Calculated results with some random noise added

{"compound": "HfO2", "space_group": "Pca21", "system": "Mg on Hf's site next to Ta on Hf's site", "method": "approximate DFT-HSE06", "remark": "the host may rearrange around Mg_Hf–Ta_Hf(+1)", "charge-state transition level (-/+) referenced to the VBM [eV]": 0.94}